* AlZrMg14 (P-6m2): ML-DFT-r2SCAN plasmonic figure of merit −ε′/ε″ at 633 nm 1.1
* Nb3Cr6Si2As2W7 (Cmm2): ML-DFT-r2SCAN plasmonic figure of merit −ε′/ε″ at 633 nm 0.0